Properties predicted by machine learning for real and hypothetical materials (not calculations):

Calculations on ordered AlAs0.25P0.75 in Amm2, no. 38 with ML-r²SCAN+rVV10 yield an incompressibility of 88 GPa.
With ML-DFT-PBEsol, we obtain for La5Rh2Ge5 in C2/m an incompressibility of 75 GPa.
Calculations on PuAu2Sn in Fm-3m, no. 225 with ML-DFT-r2SCAN yield an incompressibility of 96 GPa.
Calculations on K3NaCr2O8 in P-1, no. 2 with ML-DFT-r2SCAN yield an incompressibility of 30.9 GPa.
Calculations on Y2CuZn5 in Cmcm, no. 63 with ML-DFT-r2SCAN yield an incompressibility of 82 GPa.
Calculations on Ba4La4Ag3As7 in R-3m, no. 166 with ML-DFT-r2SCAN yield an incompressibility of 54 GPa.
With ML-r²SCAN+rVV10, we obtain for Mn12Ga4Ag15Sb5Ru4 in P2, no. 3 an incompressibility of 107 GPa.
Calculations on Lu3BeAlO7 in P63 with ML-DFT-r2SCAN yield an incompressibility of 163 GPa.